In contrast, Ba3Ta1.85Ni0.15Se9 has an ML-estimated fundamental gap of 1.43 eV.

In1.8Cu0.2Se2.9 is known to have a room-temperature ML-estimated band gap of 1.24 eV.

The tabulated ML-estimated band gap of NaFeTe2O8 is 2.46 eV.

Right, the ML-estimated band gap energy of Sr3AgO4 is 1.97 eV.

Yes — the room-temperature ML-estimated bandgap of KGdZnS3 is 4.78 electronvolts.

At ambient conditions the ML-estimated bandgap of Mg4P3 is 1.58 eV.

The room-temperature ML-estimated E_g of Al0.85Ga0.15As0.8Sb0.2 comes to 1.68 electron-volts.

The ML-estimated fundamental gap of Ba3Tl2(GeS4)2 is on the order of 2.78 eV.

In addition, the ML-estimated band gap of Tl2SeS3 is 1.91 eV.